| crystal | symmetry | method | remark | maximum zone-center phonon frequency (no LO-TO splitting) [cm^-1] |
|---|---|---|---|---|
| Ru9Mo2Bi9O36 | P-1 | ML-r2SCAN+U | without LO-TO splitting | 754 |
| Ni2GeTe2Se2 | Pbam | ML-r2SCAN+rVV10 | without LO-TO splitting | 284 |
| BiCsCl14 | P1 | ML-r2SCAN+rVV10 | without LO-TO splitting | 420 |
| Li2CrS4 | P-42m | ML-r2SCAN+rVV10 | without LO-TO splitting | 520 |
| C4H8Cl2O | C2/c | ML-r2SCAN meta-GGA | without LO-TO splitting | 3080 |
| ordered Ba0.5Ca1.5Si | Pmc2_1 | ML-r2SCAN meta-GGA | without LO-TO splitting | 257 |
| GaSr6Si2HN2 | R-3 | ML-r2SCAN+D4 | without LO-TO splitting | 832 |
| AsPt3 | P4/mmm | ML-r2SCAN meta-GGA | without LO-TO splitting | 209 |
| V2Co3O8 | P1 | ML-r2SCAN meta-GGA | without LO-TO splitting | 862 |
| NbPt | Pm-3m | ML-r2SCAN meta-GGA | without LO-TO splitting | 163 |
| Ti3Ni2O8 | R32 | ML-r2SCANh | without LO-TO splitting | 748 |
| Mg5Mn3CrGa3S14 | Cmcm | ML-r2SCAN meta-GGA | without LO-TO splitting | 395 |
| LaHfZr4GeNbO16 | P2_1 | ML-r2SCAN meta-GGA | without LO-TO splitting | 813 |
| AgGa | P4/nmm | ML-r2SCAN meta-GGA | without LO-TO splitting | 197 |
| Pr2InTe | Cmcm | ML-r2SCAN+rVV10 | without LO-TO splitting | 171 |
| Ga6Se7 | P3m1 | ML-r2SCAN meta-GGA | without LO-TO splitting | 319 |
| AlBe2O2N | Cmc2_1 | ML-r2SCAN0 | without LO-TO splitting | 966 |
| BaBiO5Cl | Cm | ML-r2SCANh | without LO-TO splitting | 965 |
| WCoCeNaO6 | P2_1 | ML-r2SCAN+U | without LO-TO splitting | 821 |
| Rb2CeSc2Se6 | C2/m | ML-r2SCAN+rVV10 | without LO-TO splitting | 256 |
| Na2GeN2 | C2/m | ML-r2SCAN meta-GGA | without LO-TO splitting | 794 |
| BeSiSb2 | I-42d | ML-r2SCAN+rVV10 | without LO-TO splitting | 509 |
| Rb2AgCl3 | Pnma | ML-r2SCAN+rVV10 | without LO-TO splitting | 210 |
| ZnSbP | P41 | ML-r2SCAN+rVV10 | without LO-TO splitting | 378 |